Estimates, from a fitted model

Input parameters for GaTi₂S₃.₉₆Cl₀.₀₄: ML-estimated refractive index = 2.9
Yes — the room-temperature ML-estimated refractive index of Cu₅Ge₄H₂S₁₄ is 2.63.